Machine-learning estimates (not calculations):

With ML-r²SCAN shifted to the HSE06 gap, we obtain for CsAg3S2 (P-3m1) an α at 589 nm (direct transitions only) of 0.0 per μm.